MgCuCoIr in F-43m by ML-r²SCAN → predicted band-gap energy 0.00 eV
amorphous Ge12Si2Se86 by ML-HSE (remark: a learned potential made the glass) → predicted E$_g$ excluding tail states 2.34 eV